Estimates, from a fitted model

Columns: ML-estimated band gap [eV]; ML-estimated formation enthalpy [eV/atom]; ML-estimated bulk modulus [gigapascals]
Sm0.8Y0.2H3 is 2.41 -0.62 74
Hg0.99Sr0.01S is 1.94 -0.29 24.5
Y1.05In0.95O3 is 3.72 -2.96 164
AlN0.4As0.6 is 1.61 -0.83 110
NaAuBr4 is 1.97 -0.74 13.5
CaCeO3 [Pnma] is 3.84 -3.56 119
C0.9Al0.1 is 1.70 0.12 169
B0.01N0.99 is 7.77 0.15 2.68